Estimates for ideal, clean interfaces

We ran ML-predicted r²SCAN+rVV10 on cubic rhodium silicide (100)/monoclinic Ag2SiS3(001) (remark: this method failed a lab check: work of separation) and found that its work of separation is 1.28 J/m².
We ran ML-predicted r²SCAN+rVV10 on copper(001) on C40-type tantalum disilicide (11−21) (remark: this method has passed no lab check, and failed one on pairs that react) and found that its work of separation is 3.18 J/m².
We ran ML-predicted r²SCAN+rVV10 on rock-salt terbium monotelluride (100)/orthorhombic BaPd(010) and found that its work of separation is 0.72 J/m².
We ran ML-predicted r²SCAN+rVV10 on Pm-3m ScPd3(100) on I-42d CuPN2(101) (remark: this method failed a lab check: work of separation) and found that its work of separation is 3.24 J/m².
We ran ML-predicted r²SCAN+rVV10 on tetragonal yttrium disilicide (001)/orthorhombic cobalt monoboride (110) and found that its work of separation is 3.64 J/m².
When P4/mmm FePt(001) on Pnma Bi2S3(100) is calculated with ML-predicted r²SCAN+rVV10 (remark: this method failed a lab check: work of separation), the work of separation is 2.14 J/m².
When tetragonal manganese(II) fluoride (100)/cubic copper(I) chloride (110) is calculated with ML-predicted r²SCAN+rVV10, the work of separation is 0.28 J/m².
When hexagonal Ti2AlC(0001)/cubic PdCu3(111) is calculated with ML-predicted r²SCAN+rVV10, the work of separation is 4.43 J/m².
We ran ML-predicted r²SCAN+rVV10 on Pm-3m YPd3(100) on C2/m BiSe2(100) (remark: this method failed a lab check: work of separation) and found that its work of separation is 2.33 J/m².
We ran ML-predicted r²SCAN+rVV10 on hexagonal tantalum diboride (10-12)/cubic beryllium selenide (110) (remark: this method failed a lab check: work of separation) and found that its work of separation is 1.24 J/m².
We ran ML-predicted r²SCAN+rVV10 on cubic zinc sulfide (110)/cubic copper(I) bromide (110) and found that its work of separation is 0.85 J/m².
When P63/mmc Hf(0001) on I-42d CdSnP2(110) is calculated with ML-predicted r²SCAN+rVV10 (remark: this method failed a lab check: work of separation), the work of separation is 2.87 J/m².